Ba3NiGe2O8 (P-3m1) / ML-r2SCAN+U / K$_0$: 97 GPa